Output of a DFT surrogate for possibly hypothetical materials

crystal	space group	system	functional	remark	result
junction between CdS1−xSex (x = 0.5) and GaAs1−xSbx (x = 0.875) grown on InP(001)	-	-	ML-HSE06 with spin–orbit coupling	this method failed a lab check	conduction band offset of GaAs0.125Sb0.875 with respect to CdS0.5Se0.5 0.74 eV
In0.6875Al0.3125As0.625P0.375/In0.125Ga0.875Sb on Al0.9375Ga0.0625P(001)	-	-	ML-HSE06 with spin–orbit coupling	this method failed a lab check	valence band offset of In0.6875Al0.3125As0.625P0.375 with respect to In0.125Ga0.875Sb -1.35 eV
ordered Hg0.25Cd0.75Te	#215	at 300 kelvin	ML-r2SCAN+rVV10	-	phonon thermal conductivity of the isotopically pure crystal 1.25 W/(m K)
junction between GaAs and GaAs1−xPx (x = 0.1875) grown on Al0.25Ga0.75As(001)	-	-	ML-HSE06 with spin–orbit coupling	this method failed a lab check	conduction band offset of GaAs0.8125P0.1875 with respect to GaAs 0.10 eV
melt-quenched amorphous tantalum zirconium bismuth oxide (Zr/(Ta+Zr+Bi) = 0.33, Bi/(Ta+Zr+Bi) = 0.1)	-	-	ML-r2SCAN+rVV10	a learned potential made the glass	formation energy per atom -3.11 eV per atom
NaLiO3	#5	-	ML-HSE06, on the structure from r2SCAN	-	HSE06 electronic dielectric constant 2.36
Ca7Zr4CdSn4O24	#7	-	ML-r2SCAN	-	ε_inf 4.06
low-temperature NaTiSi2O6 pyroxene	-	at 300 kelvin	ML-r2SCAN+U	-	phonon thermal conductivity of the isotopically pure crystal 6.2 W/(m K)
monolayer SnSe on graphite	-	-	ML-r2SCAN+rVV10	-	rigid work of separation 0.35 J m-2
Ti12PdZn3	#123	-	ML-r2SCAN	-	modulus of rigidity 53 GPa
Al2Sb3AsO2	#10	-	ML-r2SCAN+rVV10	-	plasma energy ħω_p 2.84 eV
Ag2CdSiSeS3	#8	-	an ML model of an optimally tuned hybrid with spin-orbit coupling	-	estimated band gap 2.27 eV
BaGe(PO4)2	#147	-	ML-r2SCAN+rVV10	-	m_h* 2.52 m₀
amorphous Si31As27Se42	-	-	ML-r2SCAN+rVV10	a learned potential made the glass	E 20.5 GPa
CuScS2	#166	-	ML-HSE06	-	formation energy -1.44 eV per atom
Mg(0001) on Nb2O5(111) (B-type pentoxide structure)	-	-	ML-r2SCAN+rVV10	this method failed a lab check	interfacial cleavage energy 1.36 J m-2
Cr3Si/AlSb (110) contact	-	-	ML-r2SCAN	-	interface energy 2.02 J m-2
Ta3Si	Pm-3n	Ta migration by the vacancy mechanism, path: the easiest	ML-r2SCAN on a learned potential's paths	-	activation barrier for hopping 0.93 eV
rhombohedral RbSmS2 (0001)/cubic ZrO2 (111) heterointerface	-	-	ML-r2SCAN+rVV10 with HSE06 band edges	4f levels left out	valence band offset of RbSmS2 with respect to ZrO2 4.45 eV
Ba2Ag2Au4Cu	#139	-	ML-r2SCAN	-	formation energy -0.39 eV per atom
R-3m As(0001) on Pnnm InS(100)	-	-	ML-r2SCAN+rVV10 with HSE06 band edges	this method failed a lab check	n-type SBH -0.12 eV
Nb5Si3/BP (001) contact	-	-	ML-r2SCAN with HSE06 band edges	this method failed a lab check	n-type SBH 1.11 eV
V(110) on Co-ended CoSi(111) (FeSi structure)	-	-	ML-r2SCAN+rVV10	this method failed a lab check	interfacial cleavage energy 4.77 J m-2
tetragonal ZnF2 (100) deposited on cubic BeS (111)A, lattice match 2	-	-	ML-r2SCAN+rVV10	this method failed a lab check	work of separation (WoS) 1.48 J m-2